Neither calculated nor measured, every value below is a machine-learned model's estimate of what the named method would find. Some random noise has been added.

With estimated r²SCAN, the interface segregation energy for the Pd interstitial at the interface between NiGa and Ge(100) (remark: an idealized interface) is -1.5 eV.
The predicted solute segregation energy (energy with the dopant at its preferred interface site less that with it in the semiconductor) for an interstitial Zr atom at the interface between Ta2AlC and Si(111) (remark: an idealized interface), using estimated r²SCAN, is -2.2 eV.
For B on Si's site next to Ni on Si's site in diamond cubic Si (Fd-3m), we find the estimated HSE06 binding energy of the complex for neutral pair from neutral constituents (positive if bound) to be -0.2 eV.
Density functional theory with estimated HSE06 puts the binding energy (positive if they attract) (between neutral defects) for an As–Pd defect pair (As$_{Si}$–Pd$_{Si}$) in zinc-blende SiGe (ordered alloy phase) at 1.36 eV.
Method: estimated r²SCAN; property: dopant segregation energy (positive if the dopant prefers the semiconductor interior to every interface site); structure: substitutional Sn on the Si site sitting between the a-Hf0.9Si0.1O1.45N0.36 film and the SiGe(100) surface (remark: an idealized interface; a learned potential made the glass); value: 0.1 eV.
Going by estimated r2SCAN+rVV10, the relaxed film-substrate work of separation for the Nb(110)/CrB-type NbB(111) boundary decorated with F at a coverage of 0.19 ML (remark: this method has passed no lab check, and failed one on pairs that react) should be 3.80 J m-2.
Turning to a single S interstitial at the interface between Ir2Si and Ge(110) (remark: an idealized interface), the estimated r²SCAN dopant segregation energy (positive if the dopant prefers the semiconductor interior to every interface site) amounts to about -3.4 eV.
The minimum segregation energy (interface minus semiconductor interior, at the most favourable site) for N on a host lattice site in the interfacial region of Cu (fcc)/Si(100) (remark: an idealized interface), according to estimated r²SCAN, is -1.5 eV.
For a system consisting of Br substituting for O paired with P substituting for O (Br_{O}–P_{O}) in cuprous oxide (Pn-3m, cubic), the estimated HSE06 binding energy (positive if they attract) (between neutral defects) is 1.5 eV.
The short answer is that the estimated HSE06 Eb for neutral defects (> 0 is attractive) for the Te-N pair (Te_O–N_i) in tetragonal strontium titanate (#140) is about 0.3 eV.
For Te$_\text{O}$-Ni$_\text{Zr}$ in zirconium(IV) silicate (ZrSiO$_{4}$) (I4$_{1}$/amd), the pair binding energy for neutral pair from neutral constituents (isolated defects minus complex) at the estimated HSE06 level of theory is 4.3 eV.
Turning to a pair made of zirconium on a lattice site and an interstitial aluminum atom in Si (elemental silicon), the estimated HSE06 pair binding energy (positive means attraction) for neutral pair from neutral constituents amounts to about 1.5 eV.
The estimated HSE06 number for the overall binding energy of the vacancy-centred SnSe2V cluster in elemental silicon (remark: all defects neutral) is 6.3 eV.
For the binding energy (positive if they attract) (between neutral defects) of an Ag–Mo defect pair (Ag_Si–Mo_i) in zircon (ZrSiO4), estimated HSE06 yields about 7.6 eV.
The value we adopt for the estimated r²SCAN separation energy per unit area (after relaxation, impurity kept on the side that minimizes the energy) of a layer of Sn(100) on a substrate of TaN(110) (rock salt type) with N at a dose of 4.9e14 cm^-2 sandwiched between them (remark: not checked against measurements) is 0.1 J m-2.
